Estimated by a model fitted to DFT

* NiSb2(101) on top of LiH(100): estimated r2SCAN+rVV10 (remark: this method failed a lab check: work of separation) interface separation energy 0.43 J m-2
* Pm-3m Sc3InN(100) on I4/mmm VNi3(101): estimated r2SCAN+rVV10 interface separation energy 4.07 J m-2